Estimates, from a fitted model

Each compound, then its ML-estimated shear modulus [GPa]
Ag4Al2O5 is 31.8
Pr2Fe2AlSb is 36.9
Ag0.82Ge0.18 is 25.9
SiC1.017B0.0144N0.0006 is 183
titanium diarsenide (TiAs2) is 79
P2NiS is 55
As3Mo5 is 91
ZrMoAu is 70
Co2N0.94Al0.06 is 75
TaTiAl is 68
Ti0.8K0.2B1.97 is 178
SrNiSb is 27.7
Nd0.7Yb0.3 is 13.9
Ti3Si0.82Ge0.18C2 is 139
Ir0.2Ru0.8I3 is 9.2
Nd0.9La0.1 is 16.2